Machine-learning estimates, not calculations

With ML-HSE06 hybrid DFT, we obtain for the $\mathrm{Ti_{Hf}}$–$\mathrm{Ta_{Hf}}$ pair in monoclinic HfO$_2$ a binding energy (positive if they attract) (between neutral defects) of 1.16 eV. With ML-HSE06 hybrid DFT, we obtain for the $\mathrm{Cu_{i}}$–$\mathrm{Ta_{Al}}$ pair in corundum (Al$_2$O$_3$) (remark: shallow levels aren't counted) a transition level above valence band (+2/+1) of 5.09 eV.